Surrogate-model predictions (not calculations):

compound	symmetry	functional	minimum unscreened plasma frequency [eV]
monoclinic LaHf4Zr8Fe	Cm, No. 8	ML-r2SCAN	1.72
monoclinic Rh2PtZn	Cm, No. 8	ML-r2SCAN	3.18
tetragonal CaMg2Zn4Co2	I4mm, No. 107	ML-r2SCAN	2.83
orthorhombic Ru2IrO7	Amm2, No. 38	ML-r2SCAN	1.46